Values estimated by a neural network for known or invented materials

Formula & Space group & System & Functional & Remark & Result \\
\hline
Ga$_{2}$InCa$_{2}$Ba$_{2}$Ge & R$\bar{3}$m, #166 & - & ML-DFT-r2SCAN & - & estimated electronic band gap 0.0 eV \\
amorphous Ge46Ta54 & - & - & ML-r²SCAN with HSE06's shift & a learned potential made the glass; this method failed a lab check & estimated optical band gap (Tauc) 2.5 eV \\
Sn$_{5}$Cu$_{6}$Ho$_{3}$ & Immm, #71 & - & ML-DFT-r2SCAN & - & plasma energy ħω_p (r2SCAN) 3.3 eV \\
(010) Zn$_{4}$Cu$_{2}$Ti surface & Cmmm, #65 & - & ML-DFT-r2SCAN & - & γ$_{surf}$ 1.3 J m-2 \\
CdCN$_{2}$ & P2$_{1}$/c, #14 & - & ML-r²SCAN and r²SCAN+rVV10 & - & electronic dielectric constant 4.2 \\
Zn (0001) deposited on Li$_{2}$O (110) & - & - & ML-r²SCAN+rVV10 & this method failed a lab check & work of separation (WoS) 0.9 J m-2 \\
P63/m PrBr3(10-11) on R-3 Te4O9(0001) & - & - & ML-r²SCAN+rVV10 with HSE06 band edges & 4f levels left out & VBO (PrBr$_{3}$ − Te$_{4}$O$_{9}$) 0.5 eV \\
Sr6Ga2Sn & Immm & (110) surface & ML-DFT-r2SCAN & - & vacuum work function 2.7 eV \\
NaTa$_{0.75}$Sb$_{0.25}$O$_{3}$/Ba$_{0.5}$Sr$_{0.5}$ZrO$_{3}$ grown on KTa$_{0.75}$Sb$_{0.25}$O$_{3}$(001) & - & - & an ML model of a dielectric-dependent hybrid with spin–orbit coupling & this method failed a lab check & CBO (Ba$_{0.5}$Sr$_{0.5}$ZrO$_{3}$ − NaTa$_{0.75}$Sb$_{0.25}$O$_{3}$) 1.2 eV \\
(221) Al$_{4}$Ga$_{7}$LaTi$_{4}$ surface & P4/mmm, #123 & - & ML-BEEF-vdW, on RPBE's structures & - & BEEF-vdW-computed energy of adsorption for OH -1.4 eV \\
amorphous Si62Al29Fe9 oxynitride with 14% N & - & - & ML-r²SCAN+rVV10 & a learned potential made the glass & ρ 2.8 g/cm3 \\
GdSbI$_{6}$ & R3, #146 & - & ML-r²SCAN+rVV10 & - & shear modulus 6 GPa \\
(211) RuCaBa$_{2}$O$_{6}$ surface & Fm$\bar{3}$m, #225 & - & ML-DFT-r2SCAN & - & γ$_{surf}$ 1.0 J m-2 \\
amorphous Ge40Si27Sn26Bi7 oxide & - & - & ML-r²SCAN+rVV10 & a learned potential made the glass & energy of formation from the elements -2.0 eV/atom \\
BeGeSe$_{3}$ & C2/m, #12 & - & ML-r²SCAN and r²SCAN+rVV10 & - & ε(0) 9 \\
Sn$_{3}$Cd$_{3}$Sr$_{2}$Ge$_{2}$O$_{15}$ & R32, #155 & - & ML-GW (G0W0 from r²SCAN) & - & estimated electronic band gap 3.9 eV \\